Estimates, from a fitted model

For each compound: ML-estimated Young's modulus E [gigapascals]; ML-estimated melting temperature [K]
Bi₁₁Nb₃O₂₄ is 106, 1353
Gd2YB6ClO13 is 151, 1597
NiV₂ is 194, 1603
Hf3Ti3Si3GeC2 is 263, 2297
cubic Zr₀.₈₅Ho₀.₁₅C₀.₉₄ (Fm-3m, No. 225) is 363, 3375
Cu2Ga0.05Pb0.95Se3 is 41.9, 889
Ti₃Si₀.₆₆Ge₀.₃₄C₂ is 323, 2465
CdCo₃Nb is 204, 1408
NbSbTe₂O₈ is 93, 1163
YbFe₂Pt₁₀ is 216, 1735
tetragonal MgEr₂Sm₂O₇ (I4/mmm, No. 139) is 194, 2291
Pt₁.₀₁₂Ga₁.₉₄Sm₀.₀₆ is 76, 1208
CrTaTe4 is 53, 1347
Yb₃Ni₂ is 48.3, 927
Ho₆FeP₂ is 107, 1656
BaCuSb is 76, 1342
TiLa is 48.2, 1284
TmPS4 is 51, 1261
As₂S₈W is 26.4, 670
NbN2 is 486, 2021
LiAu₂ is 70, 1198
GeFe3C2 is 230, 1448
Ba4Hf3Ge3C2 is 79, 1689
Ti0.91Ta0.09C is 469, 3177